None of the values below was calculated or measured; each is a machine-learned estimate of what the named method would yield. Some random noise has been added.

The predicted bulk-to-interface transfer energy (dopant energy at the best interface site minus that in the semiconductor) for Ni3Ge on Ge(110) with one Si atom in place of a host Ge atom at the interface (remark: an idealized interface), using estimated DFT (r2SCAN), is -0.96 eV.
For a system consisting of Zn at a site normally held by Si at the buried interface of NiGe-covered Si(110) (remark: an idealized interface), the estimated DFT (r2SCAN) solute segregation energy (energy with the dopant at its preferred interface site less that with it in the semiconductor) is -1.77 eV.
The entry for the PtSn4 (relaxed from COD 1522862)/Si(110) heterointerface hosting a substitutional Al atom (remark: an idealized interface) records the estimated DFT (r2SCAN) minimum segregation energy (interface minus semiconductor interior, at the most favourable site) as -0.77 eV.
The estimated DFT (r2SCAN) number for the dopant segregation energy of a single B atom replacing Si at the plane of contact between WC (WC type) and Si(001) (remark: an idealized interface) is about -1.29 eV.
Note on Se at a site normally held by Si at the boundary between Si(111) and a film of Fe3Si (remark: an idealized interface): segregation energy (dopant energy at the best interface site minus that inside the semiconductor) with estimated DFT (r2SCAN) is about -1.5 eV.
Evaluating the interface segregation energy (referenced to the dopant inside the semiconductor, negative if the best interface site attracts it) for a single Al interstitial at the buried interface of AuCu3-covered Si(001) (remark: an idealized interface) with estimated DFT (r2SCAN) gives about -2.3 eV.
The short answer is that the estimated DFT (r2SCAN) segregation energy (best interface site versus semiconductor bulk, negative values favour pile-up) for interstitial Fe at the plane of contact between PtSn2 and Si(001) (remark: an idealized interface) is -1.19 eV.
We consider a single In atom replacing Si at the interface of SiGe(110) with an overlayer of La (fcc) (remark: an idealized interface), for which the estimated DFT (r2SCAN) interface segregation energy is -0.73 eV.
The estimated DFT (r2SCAN) number for the segregation energy of substitutional B located at the Si(110)/GdSi (FeB type) boundary (remark: an idealized interface) is about -1.7 eV.
